orthorhombic LaRh5Sb2 in #71 was studied in ML-r2SCAN, where its free-carrier plasma frequency equals 3.35 eV.
Within ML-r2SCAN, cubic SrGaTi4 in #216 is found to have a free-carrier plasma frequency of 2.07 eV.
Within ML-r2SCAN, orthorhombic Y2Rh2Au in #65 is found to have a free-carrier plasma frequency of 4.16 eV.
Within ML-r2SCAN, trigonal ScNb4Ga4Cu3Ni2 in #163 is found to have a free-carrier plasma frequency of 2.02 eV.
Within ML-r2SCAN+rVV10, monoclinic RuAuSb6 in #12 is found to have a free-carrier plasma frequency of 2.32 eV.
orthorhombic Ca10ReAg4Pt6 in #25 was studied in ML-r2SCAN, where its free-carrier plasma frequency equals 2.78 eV.
monoclinic Tm4Cr2Zn3C3 in #15 was studied in ML-r2SCAN, where its free-carrier plasma frequency equals 1.69 eV.
tetragonal AcZnCoNi8Pt5 in #123 was studied in ML-r2SCAN, from the Fermi surface, where its direction-averaged plasma frequency equals 3.99 eV.
tetragonal Sc5AlIr4 in #123 was studied in ML-r2SCAN, where its free-carrier plasma frequency equals 3.25 eV.
trigonal YTh2CN2 in #164 was studied in ML-r2SCAN, from the Fermi surface, where its direction-averaged plasma frequency equals 4.13 eV.
trigonal PdPtGa2 in #164 was studied in ML-r2SCAN, where its free-carrier plasma frequency equals 7.22 eV.
monoclinic Sr2Sc3Ge4 in #14 was studied in ML-r2SCAN, where its free-carrier plasma frequency equals 1.30 eV.
tetragonal Sc4HfN5 in #87 was studied in ML-r2SCAN, where its free-carrier plasma frequency equals 4.63 eV.
Ni3WTe3S in R3m was studied in ML-r2SCAN, where its free-carrier plasma frequency equals 1.57 eV.
rhombohedral YMo6Te8 in #148 was studied in ML-r2SCAN+rVV10, where its free-carrier plasma frequency equals 1.27 eV.
cubic Ta2NbNi in #225 was studied in ML-r2SCAN, where its free-carrier plasma frequency equals 4.70 eV.
tetragonal Au3Mn8In in #141 was studied in ML-r2SCAN, where its free-carrier plasma frequency equals 2.86 eV.
Within ML-r2SCAN+rVV10, orthorhombic Ga2Ni4AgSb3Se2 in #35 is found to have a free-carrier plasma frequency of 3.34 eV.
monoclinic Rh3NiPt4 in #12 was studied in ML-r2SCAN, where its free-carrier plasma frequency equals 5.84 eV.
Within ML-r2SCAN, orthorhombic Ca4Ni2Sn3Ge3 in #69 is found to have a free-carrier plasma frequency of 3.09 eV.
Within ML-r2SCAN, CaFe4Ga8 in I4/mmm is found to have a free-carrier plasma frequency of 3.88 eV.
Cd4Te3As4 in Immm was studied in ML-r2SCAN+rVV10, where its free-carrier plasma frequency equals 2.47 eV.
tetragonal Ca6Y2Mg3Sc20Al in #123 was studied in ML-r2SCAN, where its free-carrier plasma frequency equals 1.52 eV.
Within ML-r2SCAN, Ta3W2Ni4 in P4/mmm is found to have a free-carrier plasma frequency of 3.84 eV.
orthorhombic Th2CuGe10 in #65 was studied in ML-r2SCAN, where its free-carrier plasma frequency equals 3.90 eV.
monoclinic TiRuO4 in #14 was studied in ML-r2SCAN, where its free-carrier plasma frequency equals 0.76 eV.
Within ML-r2SCAN, orthorhombic Zr15TiAlNiHg12 in #47 is found to have a free-carrier plasma frequency of 2.61 eV.
Within ML-r2SCAN, monoclinic NbZn4FeCoPt9 in #10 is found to have a free-carrier plasma frequency of 3.75 eV.
LaHfZrN3 in P21/m was studied in ML-r2SCAN, where its free-carrier plasma frequency equals 2.73 eV.
Within ML-r2SCAN, from the Fermi surface, HfMo8 in R-3 is found to have a direction-averaged plasma frequency of 6.31 eV.
Within ML-r2SCAN, LiYZn17 in R3m is found to have a free-carrier plasma frequency of 4.45 eV.
Within ML-r2SCAN, Hf3Rh2Zn3 in P-62m is found to have a free-carrier plasma frequency of 3.93 eV.